A machine-learned model estimated all of the following values to approximate the stated functional; they are not calculations or measurements. Some random noise has been added.

Entry for F at an interstitial site with substitutional Pd on the Hf site as its nearest neighbour in monoclinic HfO2: ML-estimated HSE06 association energy (energy released on pairing, with all species neutral) = 1.3 eV.
For a complex of a single Au adatom and an added Fe atom on top of the layer at nearest-neighbour separation in monolayer MoTe2, ML-estimated HSE06 gives the defect-pair binding energy (all species neutral, positive for attraction) as about 1.2 eV.
ML-estimated HSE06 predicts the pair binding energy for SiC (P63mc) with substitutional As on the C site sitting right next to a single Li atom replacing Si (remark: all defects neutral) to be 3.9 eV.
The entry for a complex of Si occupying one O site and the Br-on-O substitution at nearest-neighbour separation in ZnO records the ML-estimated HSE06 binding energy (drop in energy from two distant neutral defects to one neutral pair) as 1.0 eV.
When one Na atom in an interstitial position with an interstitial N atom as its nearest neighbour in MgO (Fm-3m) is treated with ML-estimated HSE06, the neutral-state binding energy is 5.5 eV.
The ML-estimated HSE06 number for the pair binding energy of Nb at an interstitial site adjacent to the Co_Ti substitutional defect in anatase TiO2 (remark: all defects neutral) is 4.5 eV.
For one H atom in place of a host O atom and Mo at an interstitial site side by side in cuprite Cu2O, the ML-estimated HSE06 neutral-pair binding energy is 1.31 eV.
Note that the ML-estimated HSE06 association energy (energy released on pairing, with all species neutral) for a single S adatom and P on the Mo sublattice in adjacent positions in the monolayer MoS2 lattice is about 0.85 eV.
